# Predictions of a model fitted to DFT for known or invented materials (not first-principles results)

With ML-r²SCAN, we obtain for Sm2WN4 (Fddd) an average linear thermal expansion coefficient at 300 K of 5.9 10⁻⁶/K.
Calculations on amorphous Al53B47 oxynitride with 11% N with ML-r2SCAN+rVV10 (remark: a learned potential made the glass) yield a density (d) of 2.62 g/cm^3.
With ML-r2SCAN with HSE06 band edges, we obtain for the point defect F_O in monoclinic Ti4Lu2O11 (No. 15) (under the most favorable growth conditions for the defect) (remark: further charges may be stable) an E_form (E_F at midgap) of -1.01 eV.
Calculations on the (100) surface plane of tetragonal MoMn6P4O19 (No. 82) with ML-r2SCAN+U yield an E_surf of 0.71 J m⁻².
Calculations on a-Hf0.46Ti0.29Al0.25O1.875 with ML-r²SCAN (remark: a learned potential made the glass) yield a static dielectric constant of 18.7.
With ML-r2SCAN+rVV10 with HSE06 band edges, we obtain for SrO(001) with a Co(0001) overlayer an n-SBH of 2.28 eV.
Calculations on trigonal Ni2MgF6 (No. 162) with ML-r2SCAN+U and HSE06 yield a static k value of 5.22.
Calculations on the point defect Hf_Zn in triclinic GaZn3AgS5 (No. 1) with ML-r2SCAN with HSE06 band edges (remark: further charges may be stable) yield an E(+/0) - E_VBM of 2.42 eV.
With ML-HSE06, we obtain for the (10-11) surface plane of rhombohedral NiBa2TeO6 (No. 166) (from the bulk band edges) a VBM depth below vacuum of 5.63 eV.
Calculations on amorphous Si65Mg19B16 oxide with ML-r2SCAN+rVV10 (remark: a learned potential made the glass) yield a ΔE_form of -2.89 eV atom⁻¹.
Calculations on tetragonal MnAg2GeS4 (No. 82) with ML-r2SCAN+rVV10 yield a lattice contribution to the thermal conductivity at 300 K (directional average, single isotope per element, r2SCAN + BTE) of 0.61 W/m·K.
Calculations on amorphous Si65Ti35 oxide with ML-HSE06 (remark: a learned potential made the glass) yield an estimated E_gap (incl. tail states) of 4.72 eV.
With ML-r2SCAN+rVV10, we obtain for the (010) surface plane of orthorhombic CrNbLiCs6S8 (No. 70) a VBM depth below vacuum of 3.37 eV.
Calculations on the (011) surface plane of triclinic Se2O7C3F6 (No. 1) with ML-r2SCAN+rVV10 yield an E_surf of 0.12 J m⁻².
Calculations on Si6Zr6Al (R-3m) with ML-r²SCAN yield an estimated E_gap of 0.00 eV.
Calculations on the (21-30) surface of Hf5Zn3B (P63/mcm) with ML-r²SCAN yield a work function Φ of 4.30 eV.